A fitted model's guesses for known or invented materials (not simulated directly):

Formula	Space group	System	Method	Result
Mg3CdAs8	Pmma	temperature: 300	ML-r2SCAN+rVV10	mean κ_lat at room temperature with no phonon–isotope scattering (r2SCAN phonon BTE) 3.5 W/mK
K6Rb2Mn3Co9F32	Cmc2_1	temperature: 300 K	ML-r2SCAN+U+rVV10	lattice thermal conductivity without isotope scattering 1.19 W/mK
Lu4Ti2MnO12	P-1	temperature: 300 K	ML-r²SCAN	lattice thermal conductivity without isotope scattering 4.7 W/mK
AgZn2GaSe4	R3	-	ML-r²SCAN	mean κ_lat at room temperature with no phonon–isotope scattering (r2SCAN phonon BTE) 2.50 W/mK